Estimates, from a fitted model

For each compound: ML-estimated band gap [eV]; ML-estimated Debye temperature θ_D [K]; ML-estimated bulk modulus [GPa]
Na₁.₉₈K₀.₀₂Se | 2.07 274 26.4
Ga₂Nb₂Y₂O₁₁ | 3.92 500 157
LiBi₃F₂O₄ | 3.34 245 66
AlMgSr₂O₆ | 4.03 512 131
Rb3Na(WS4)2 | 2.47 163 15.5
Sr₈B₁₂Al₁₀O₄₁ | 5.94 451 85
Al₀.₈₇Ga₀.₁₃P | 2.47 510 88
NiW₀.₉₂Cr₀.₀₈O₄ (P2/c, no. 13) | 2.68 434 175
RbGa3Te5 | 1.46 151 18.1
Ta0.5Hf0.5N0.4O1.6 | 2.48 430 222
Ca₀.₇Ti₀.₃SnN₂ | 2.06 462 124
Sr0.95Ba1.05CoO2Cu2S2 | 1.88 266 71
Si₀.₆₇N₀.₃₃ | 1.75 681 95
LaBr₂.₉₄Cl₀.₀₆ | 5.36 181 30.3
Sr3N3Au | 0.74 270 64
Sm₂TbPS₇ | 2.43 289 65
YTbO₃ | 5.41 446 152
Ca2Be3SbI7 | 2.65 151 18.4
Sn₂CdMgAs₄ | 0.70 244 56
Sr0.8Ba0.2YAgS3 | 2.64 277 59
RbZn2BBr0.6Cl1.4O3 | 6.09 227 27.8
KCa₀.₉₉₈Y₀.₀₀₁PO₄.₀₀₁ | 7.67 478 62
TiI₀.₀₃Br₀.₉₇O | 1.97 250 32.5
GaAs0.51P0.49 | 1.99 385 80
MnZn₂SeO₇ | 2.61 383 83
ReSrF₉ | 3.56 230 25.1
CrGdSe₂O | 0.77 288 94
Ga0.34In1.66Se3 | 1.94 191 34.6
NaGe₂H₃O₆ | 5.16 390 43.3
K1.4Na0.6AgInF6 | 4.55 265 44.9
Li₂Mg₂S₂.₇Se₀.₃O₁₂ | 7.40 518 56
Br₂Se | 2.30 118 10.1